Estimated by a model fitted to DFT

{"formula": "monoclinic Ga2O3", "case": "P_O substitution paired with a Li atom at an interstitial site", "xc": "ML-predicted HSE06", "remark": "shallow levels aren't counted", "transition level for +6/+4 relative to the VBM [eV]": 1.04}
{"formula": "monoclinic HfO2", "case": "complex of Al in place of one Hf atom and B substituting for Hf", "xc": "surrogate HSE06", "remark": "shallow levels aren't counted", "ε(+2/+1) above the valence band maximum [eV]": 0.54}
{"formula": "hexagonal GaN", "case": "nearest-neighbor pair of a Cr_i interstitial and yttrium substituting for gallium", "xc": "surrogate HSE06", "complex binding energy with E_F at the conduction band's bottom [eV]": 0.32}
{"formula": "A-type La2O3", "case": "nitrogen substituting for oxygen paired with a Be_i interstitial", "xc": "estimated HSE06", "remark": "shallow levels aren't counted", "+6/+4 level, VBM-referenced [eV]": 1.47}
{"formula": "C", "sg": "Fd-3m", "case": "Al migration by the vacancy mechanism, diamond-cubic, on C's site, paired with a vacancy of C, charge -1", "xc": "estimated HSE06", "migration barrier [eV]": 8.24}
{"formula": "quartz-type GeO2", "case": "Cr atom at an interstitial site, q = +4", "xc": "surrogate r2SCAN", "migration barrier [eV]": 1.05}
{"formula": "α-quartz SiO2", "case": "complex of Be at a site normally held by Si and an interstitial C atom at nearest-neighbour separation", "xc": "ML-estimated HSE06", "remark": "shallow levels aren't counted", "transition level above valence band (-1/-2) [eV]": 6.64}
{"formula": "zinc-blende AlAs", "case": "nearest-neighbour pair of a single P atom replacing As and interstitial C", "xc": "estimated HSE06", "binding energy (positive if they attract) (Fermi level at the valence band's top) [eV]": 0.62}
{"formula": "SiC", "case": "diffusing Hf interstitials with charge +1, 3C", "xc": "ML-estimated r2SCAN", "diffusion barrier [eV]": 1.78}
{"formula": "wurtzite ZnO", "sg": "P63mc", "case": "Mg at a site normally held by Zn with Ge on the Zn sublattice as its nearest neighbour", "xc": "surrogate HSE06", "association energy for Ge_Zn(+1) + Mg_Zn(0) → Ge_Zn–Mg_Zn(+1) [eV]": -0.01}
{"formula": "bixbyite Sc2O3", "case": "F_O-Mo_Sc pair", "xc": "ML-HSE06", "binding energy (positive if they attract) (F_O(0) + Mo_Sc(-1) → F_O–Mo_Sc(-1)) [eV]": 0.88}
{"formula": "monoclinic ZrO2", "case": "barium at a zirconium site next to titanium substituting for zirconium", "xc": "surrogate HSE06", "binding energy with pair and constituents neutral [eV]": 1.01}
{"formula": "wurtzite AlN", "case": "Mn on Al's site next to Ta on Al's site", "xc": "ML-HSE06", "binding energy at E_F = the conduction band's bottom [eV]": 0.27}
{"formula": "corundum (Al2O3)", "case": "Sn_Al-Cu_i complex", "xc": "estimated HSE06", "Fermi-level-dependent binding energy at the conduction band's bottom [eV]": 0.82}
{"formula": "zinc-blende ZnTe", "case": "C on Te's site next to C on Zn's site", "xc": "surrogate HSE06", "remark": "shallow levels aren't counted", "CBM-referenced depth of ε(0/-2) [eV]": 0.74}
{"formula": "Ge-I", "case": "one C atom in place of a host Ge atom and interstitial C side by side", "xc": "ML-estimated HSE06", "binding energy (positive if they attract) (C_Ge(0) + C_i(0) → C_Ge–C_i(0)) [eV]": 1.49}
{"formula": "SiGe, ordered as zinc blende (the real alloy is random)", "case": "Pd on Ge's site next to interstitial Cu", "xc": "surrogate HSE06", "remark": "shallow levels aren't counted", "ε(+1/0) referenced to the valence band edge [eV]": 0.29}
{"formula": "β-Si3N4", "case": "interstitial Pd atoms, q = +1", "xc": "ML-estimated r2SCAN", "activation energy for migration [eV]": 0.28}
{"formula": "CdTe", "case": "S substituting Te and migrating via a Te vacancy with charge +2, zinc-blende", "xc": "surrogate r2SCAN", "long-range migration barrier [eV]": 1.15}
{"formula": "c-BAs", "case": "La_B-Li_B complex", "xc": "surrogate HSE06", "remark": "shallow levels aren't counted", "transition level above valence band (+1/0) [eV]": 0.03}
{"formula": "diamond cubic Si", "sg": "Fd-3m", "case": "Sb_Si substitutional defect and interstitial Na on neighbouring sites", "xc": "estimated HSE06", "binding energy with pair and constituents neutral [eV]": -0.05}
{"formula": "cuprite Cu2O", "case": "0 state of interstitially diffusing Pt", "xc": "estimated HSE06", "migration barrier [eV]": 0.98}
{"formula": "rutile SnO2", "case": "substitutional Ag on the Sn sublattice next to Si replacing a Sn atom", "xc": "surrogate HSE06", "pair binding energy at total charge -2 [eV]": 0.72}
{"formula": "rhombohedral LaAlO3", "case": "nearest-neighbor pair of Fe replacing an Al atom and B at an Al site", "xc": "estimated HSE06", "remark": "shallow levels aren't counted", "transition level below conduction band (+3/+2) [eV]": 5.05}
{"formula": "Hf0.5Zr0.5O2 in hafnia's polar orthorhombic form, with Hf and Zr in alternate (001) planes", "case": "Ge_Zr substitutional defect directly beside the Ga_Zr substitutional defect", "xc": "ML-HSE06", "binding energy of the neutral pair [eV]": 0.4}
{"formula": "InGaZnO4", "sg": "P2/m", "case": "single In vacancy immediately neighbouring one Ga atom in place of a host O atom, an ordered alloy", "xc": "ML-estimated HSE06", "stabilization energy of the pair in Ga_O(+3) + v_In(-3) → Ga_O–v_In(0) [eV]": 5.12}
{"formula": "ZnSe", "case": "-2 state of vacancy-assisted Si on Se sites (with V_Se), zinc-blende", "xc": "estimated r2SCAN", "rate-limiting migration barrier [eV]": 2.41}
{"formula": "hafnon, HfSiO4", "case": "Cl interstitial immediately neighbouring the La-on-Hf substitution", "xc": "estimated HSE06", "binding energy for all-neutral constituents [eV]": 3.68}
{"formula": "bulk 2H-WSe2", "case": "C_W-N_Se pair", "xc": "ML-predicted HSE06", "remark": "shallow levels aren't counted", "transition level for -1/-2 relative to the VBM [eV]": 0.96}
{"formula": "BN", "case": "Be_B–V_B pair in charge state -4, zinc-blende", "xc": "ML-HSE06", "migration barrier [eV]": 2.96}
{"formula": "wurtzite BeO", "case": "Ba_Be–V_Be complex carrying total charge -2", "xc": "ML-estimated r2SCAN", "long-range migration barrier [eV]": 2.6}
{"formula": "NiSi", "case": "substitutional S on the Si sublattice diffusing with a Si vacancy, orthorhombic", "xc": "ML-r2SCAN", "migration barrier [eV]": 1.54}